monoclinic CrTaO4 (space group C2/m, #12); ML-r²SCAN+U (remark: without LO-TO splitting); highest zone-center phonon frequency: 902 cm⁻¹
monoclinic TiV2O7 (space group Cc, #9); ML-r²SCAN+U+rVV10 (remark: without LO-TO splitting); highest zone-center phonon frequency: 1058 cm⁻¹
monoclinic ZnFeScTe4 (space group C2/c, #15); ML-DFT-r2SCAN (remark: without LO-TO splitting); highest zone-center phonon frequency: 240 cm⁻¹
orthorhombic Sr2ZnSb2 (space group Cmc21, #36); ML-r²SCAN+rVV10 (remark: without LO-TO splitting); highest zone-center phonon frequency: 182 cm⁻¹
cubic Cs3CeF6 (space group Fm-3m, #225); ML-r²SCAN+U (remark: without LO-TO splitting); highest zone-center phonon frequency: 431 cm⁻¹
tetragonal LaV2InO8 (space group I41/amd, #141); ML-DFT-r2SCAN (remark: without LO-TO splitting); highest zone-center phonon frequency: 921 cm⁻¹
rhombohedral Sc3RhS6 (space group R-3, #148); ML-r²SCAN+rVV10 (remark: without LO-TO splitting); highest zone-center phonon frequency: 381 cm⁻¹
triclinic TiV5(PO4)6 (space group P1, #1); ML-r²SCAN+U (remark: without LO-TO splitting); highest zone-center phonon frequency: 1190 cm⁻¹
orthorhombic LiYPdPbF8 (space group Cmcm, #63); ML-DFT-r2SCAN (remark: without LO-TO splitting); highest zone-center phonon frequency: 539 cm⁻¹
orthorhombic AgBiSeF2 (space group Cmcm, #63); ML-DFT-r2SCAN (remark: without LO-TO splitting); highest zone-center phonon frequency: 324 cm⁻¹
CaSb2O6 (space group P63/mcm); ML-DFT-r2SCAN (remark: without LO-TO splitting); highest zone-center phonon frequency: 694 cm⁻¹
tetragonal Ti2Nb11Si5C2 (space group P-4m2, #115); ML-DFT-r2SCAN (remark: without LO-TO splitting); highest zone-center phonon frequency: 620 cm⁻¹
CsVP2S7 (space group C2); ML-r²SCAN+rVV10 (remark: without LO-TO splitting); highest zone-center phonon frequency: 601 cm⁻¹
tetragonal RbMg2InSe4 (space group I-42m, #121); ML-r²SCAN+rVV10 (remark: without LO-TO splitting); highest zone-center phonon frequency: 292 cm⁻¹
BeSi2Sb2 (space group C2); ML-r²SCAN+rVV10 (remark: without LO-TO splitting); highest zone-center phonon frequency: 552 cm⁻¹
SrMgO2 (space group P3121); ML-DFT-HSE06 (remark: without LO-TO splitting); highest zone-center phonon frequency: 689 cm⁻¹
monoclinic Tm2(CN2)3 (space group C2/m, #12); ML-r²SCAN+rVV10 (remark: without LO-TO splitting); highest zone-center phonon frequency: 2150 cm⁻¹
Y4Al2S (space group C2/m); ML-DFT-r2SCAN (remark: without LO-TO splitting); highest zone-center phonon frequency: 353 cm⁻¹
monoclinic Mg4Ag4Po3TeF4 (space group P21, #4); ML-DFT-r2SCAN (remark: without LO-TO splitting); highest zone-center phonon frequency: 350 cm⁻¹
orthorhombic GaAl2P3 (space group Cmc21, #36); ML-r²SCAN+rVV10 (remark: without LO-TO splitting); highest zone-center phonon frequency: 445 cm⁻¹
trigonal Mg2Rh5CuZr2 (space group P-3m1, #164); ML-DFT-r2SCAN (remark: without LO-TO splitting); highest zone-center phonon frequency: 285 cm⁻¹
triclinic In2MoOs2O9 (space group P1, #1); ML-DFT-r2SCAN (remark: without LO-TO splitting); highest zone-center phonon frequency: 755 cm⁻¹
monoclinic SeH4NaBiP2O7·3H2O (space group Cc, #9); ML-r²SCAN+U (remark: without LO-TO splitting); highest zone-center phonon frequency: 3576 cm⁻¹
monoclinic Na2Ti6O13 (space group C2/m, #12); ML-r²SCANh (remark: without LO-TO splitting); highest zone-center phonon frequency: 949 cm⁻¹